Estimates, from a fitted model

Columns: ML-estimated band gap energy [eV]; ML-estimated incompressibility [gigapascals]
KCBr$_{3}$: 3.8 9.9
Cl0.4N1.6O5: 4.3 13.0
Fe$_{2}$MgSe$_{4}$: 0.51 42.6
GaSb$_{0.88}$P$_{0.12}$: 0.76 61
AgRbBr2: 3.5 20.4
Mn2Si2O7: 2.4 104
CeSeF: 2.1 86
Co$_{0.94}$Fe$_{0.06}$Cl$_{2}$: 3.8 25.9
CeMg$_{3}$P$_{3}$: 0.9 61
In$_{0.8}$P$_{0.5}$Al$_{0.2}$As$_{0.5}$: 1.4 67
Rb$_{2}$CaTeBr$_{2}$O$_{10}$ [P1]: 4.1 30.1
Rb$_{3}$I$_{0.98}$Cl$_{0.02}$O$_{5}$: 3.3 28.8
Rb4PbI6: 3.2 10.0
PbTe$_{0.55}$Se$_{0.3325}$O$_{0.0175}$S$_{0.1}$: 0.34 44.3
Cd$_{0.91}$Zn$_{0.09}$Te: 1.6 41.9
KGaS2: 3.7 31.5
Co$_{3}$Bi$_{4}$O$_{9}$: 2.2 71
Zn3As1.99P0.01 [P42/nmc]: 0.9 64
Sr9Hf3Sn2Se19: 1.7 44.2
RbSnSb: 0.50 24.3
KCdAs: 0.43 31.3
Ag$_{3}$S$_{2}$ [P-42$_{1}$m]: 1.1 59
As5Ca3Li3Zn3: 1.4 52
As$_{0.75}$P$_{0.25}$I$_{3}$ [R-3]: 2.1 9.7